Machine-learning estimates, not calculations

W migration by the interstitial mechanism in C (Fd-3m) (diamond-cubic, charge +1) was studied in ML-estimated r2SCAN meta-GGA, where its migration barrier equals 3.09 eV.